Machine-learning estimates, not calculations

- P63/mmc BN(0001)/Fm-3m Cs2PtCl6(111): ML-predicted r2SCAN+rVV10 work of separation 0.3 J/m²
- P4/mmm Sr2Nb5O9(001)/Fm-3m Ag(111): ML-predicted r2SCAN+rVV10 work of separation 1.1 J/m²